At the ML-r²SCAN level, Ir3Sr5O12 (space group P-62m) (remark: without LO-TO splitting) shows a top zone-centre optical mode of 681 cm-1. According to ML-r2SCAN+rVV10 with HSE06 band edges, monolayer PdSe2 on Au(100) (remark: this method failed a lab check) has a barrier height ΦBn of 0.80 eV. At the ML-r²SCAN level, a-ZrO2 with a largely disordered AgPb metal gate (remark: a learned potential made the glass) shows a rigid work of separation of 0.32 J/m2. According to ML-r2SCAN with HSE06 band edges, SnP3 on Si(111), with interfacial Pt (remark: this method failed a lab check) has a barrier height ΦBn of 0.40 eV. At the ML-r2SCAN+rVV10 level, amorphous Zr36Hf31Si17Ta16 oxide (remark: a learned potential made the glass) shows a mass density ρm of 6.54 g/cm³. According to ML-HSE06 + spin-orbit coupling, the interface of GaP0.375As0.625 with GaSb0.25As0.75, pseudomorphic on Al0.25Ga0.75P(110) (remark: this method failed a lab check) has a valence-band edge of GaAs0.625P0.375 above that of GaAs0.75Sb0.25 of -0.68 eV. At the ML-r²SCAN level, Al3Ta2B4C24 (space group Cc) shows an incompressibility of 154 GPa. At the ML-HSE06 + spin-orbit coupling level, In0.4375Ga0.5625As/In0.1875Al0.8125As0.8125Sb0.1875 on GaSb(001) (remark: this method failed a lab check) shows a conduction-band edge of In0.1875Al0.8125As0.8125Sb0.1875 above that of In0.4375Ga0.5625As of 0.90 eV. At the ML-r²SCAN level, amorphous Sb74Al26 oxide (remark: a learned potential made the glass) shows a formation energy of -2.08 eV atom⁻¹. According to ML-r²SCAN, KBiS2 (space group C2/c) (remark: without LO-TO splitting) has a top zone-centre optical mode of 282 cm-1. At the ML-r2SCAN+U level, the (100) surface of MnO (space group F-43m) shows a surface energy per unit area of 1.23 J/m2. According to ML-HSE06, V_{O} in Bi2As4O13 (space group C2/c) (remark: further charges may be stable) has a (0/1-) acceptor level above the valence band of 3.65 eV.